Output of a DFT surrogate for materials that may not exist (not first-principles results):

formula & theory & remark & result \\
\hline
a-B2Hf2O7/Ge & ML-r²SCAN with hybrid band edges & a learned potential made the glass; this method failed a lab check & ΔE_c (B2Hf2O7 minus Ge) 3.33 eV \\
a-In2Zn2S5/GaN & ML-r²SCAN with hybrid band edges & a learned potential made the glass; this method failed a lab check & ΔE_c (In2Zn2S5 minus GaN) 0.15 eV \\
a-BO0.91N0.39/monolayer WSe2 & ML-r²SCAN with hybrid band edges & a learned potential made the glass; this method failed a lab check & ΔE_c (B1O0.91N0.39 minus WSe2) 2.52 eV \\
a-GaO1.09N0.27/GaN & ML-r²SCAN with hybrid band edges & a learned potential made the glass; this method failed a lab check & ΔE_c (Ga1O1.09N0.27 minus GaN) 0.17 eV \\
a-Ta0.8Ba0.2O1.6N0.4/Ge & ML-r²SCAN with hybrid band edges & a learned potential made the glass; this method failed a lab check & ΔE_c (Ta0.8Ba0.2O1.6N0.4 minus Ge) 1.55 eV \\
a-HfMgO3/monolayer WSe2 & ML-r²SCAN with hybrid band edges & a learned potential made the glass; this method failed a lab check & ΔE_c (HfMgO3 minus WSe2) 2.24 eV \\
a-La0.8Ta0.2O1.7/4H-SiC & ML-r²SCAN with hybrid band edges & a learned potential made the glass; this method failed a lab check & ΔE_c (La0.8Ta0.2O1.7 minus 4H-SiC) 0.34 eV \\
a-Mg0.6Zr0.4O1.4/InP & ML-r²SCAN with hybrid band edges & a learned potential made the glass; this method failed a lab check & ΔE_c (Mg0.6Zr0.4O1.4 minus InP) 2.46 eV \\
a-Zn0.6Hf0.4O1.4/GaAs & ML-r²SCAN with hybrid band edges & a learned potential made the glass; this method failed a lab check & ΔE_c (Zn0.6Hf0.4O1.4 minus GaAs) 0.80 eV \\
a-Ta0.7Mg0.3O2.05/GaN & ML-r²SCAN with hybrid band edges & a learned potential made the glass; this method failed a lab check & ΔE_c (Ta0.7Mg0.3O2.05 minus GaN) 1.57 eV \\
a-Sr0.7Ca0.3O/GaN & ML-r²SCAN with hybrid band edges & a learned potential made the glass; this method failed a lab check & ΔE_c (Sr0.7Ca0.3O1 minus GaN) 1.00 eV \\
a-Ge0.5Al0.5O1.5N0.17/monolayer WS2 & ML-r²SCAN with hybrid band edges & a learned potential made the glass; this method failed a lab check & ΔE_c (Ge0.5Al0.5O1.5N0.17 minus WS2) 0.65 eV \\
a-Rh0.8Ta0.2O1.7/monolayer MoS2 & ML-r²SCAN with hybrid band edges & a learned potential made the glass; this method failed a lab check & ΔE_c (Rh0.8Ta0.2O1.7 minus MoS2) 0.74 eV \\
a-Al2Si2O7/GaP & ML-r²SCAN with hybrid band edges & a learned potential made the glass; this method failed a lab check & ΔE_c (Al2Si2O7 minus GaP) 2.80 eV \\
a-Pr0.7Mg0.3O0.82N0.35/monolayer WS2 & ML-r²SCAN with hybrid band edges & a learned potential made the glass; this method failed a lab check; 4f levels left out & ΔE_c (Pr0.7Mg0.3O0.82N0.35 minus WS2) 2.09 eV \\
amorphous Al2Ba2O5 on InSb & ML-r²SCAN with hybrid band edges & a learned potential made the glass; this method failed a lab check & ΔE_c (Al2Ba2O5 minus InSb) 3.11 eV \\
a-Mg0.7Al0.3Se0.84N0.21/GaN & ML-r²SCAN with hybrid band edges & a learned potential made the glass; this method failed a lab check & ΔE_c (Mg0.7Al0.3Se0.84N0.21 minus GaN) 0.93 eV \\
a-Si0.9Al0.1O0.43N1.01/monolayer WSe2 & ML-r²SCAN with hybrid band edges & a learned potential made the glass; this method failed a lab check & ΔE_c (Si0.9Al0.1O0.43N1.01 minus WSe2) 1.52 eV \\
a-Ti0.6Ga0.4O1.8/4H-SiC & ML-r²SCAN with hybrid band edges & a learned potential made the glass; this method failed a lab check & ΔE_c (Ti0.6Ga0.4O1.8 minus 4H-SiC) -0.07 eV \\
a-Y0.6Ge0.4O1.24N0.31/GaN & ML-r²SCAN with hybrid band edges & a learned potential made the glass; this method failed a lab check & ΔE_c (Y0.6Ge0.4O1.24N0.31 minus GaN) 1.20 eV \\
a-Sc0.8Si0.2O1.6/4H-SiC & ML-r²SCAN with hybrid band edges & a learned potential made the glass; this method failed a lab check & ΔE_c (Sc0.8Si0.2O1.6 minus 4H-SiC) 1.13 eV \\
amorphous SiO2 on monolayer MoTe2 & ML-r²SCAN with hybrid band edges & a learned potential made the glass; this method failed a lab check & ΔE_c (SiO2 minus MoTe2) 2.51 eV \\
a-Sn0.9Zr0.1O2/4H-SiC & ML-r²SCAN with hybrid band edges & a learned potential made the glass; this method failed a lab check & ΔE_c (Sn0.9Zr0.1O2 minus 4H-SiC) -1.83 eV \\
amorphous Er2Ti2O7 on GaN & ML-r²SCAN with hybrid band edges & a learned potential made the glass; this method failed a lab check; 4f levels left out & ΔE_c (Er2Ti2O7 minus GaN) 1.03 eV \\